Machine-learning estimates for known or invented materials.

We ran ML-r²SCAN+rVV10 on Nb(110)/bixbyite-type In2O3(110) (remark: this method failed a lab check) and found that its θc is 77 °.